Surrogate-model predictions

Na substituting Si and migrating via a Si vacancy in charge state +1 in SiC (space group F-43m) (3C) was studied in ML-r2SCAN, where its hopping barrier for long-range diffusion equals 5.41 eV.